Neural-network predictions for possibly hypothetical materials

Be1 Li3 Nb1 S9 Zn4 [P1] was studied in ML-HSE06 with spin-orbit coupling where it matters, averaged at 300 K, over all directions, where its average hole effective mass (HSE06) equals 1.22 m0. Yb on β-Ga2O3(001) was studied in ML-r²SCAN, where its interface energy per unit area equals -6.10 J m⁻². Within ML-r²SCAN, Cu1 Ru2 Si4 [Pnma] is found to have a plasma frequency of 3.21 eV. Within an ML model of the study of adsorption in HSE06+D4 (starting from r2SCAN's structures), a (11-20)-oriented In1 Pd2 Zn2 surface [R-3m] is found to have an O adsorption energy (HSE06+D4) of 0.68 eV.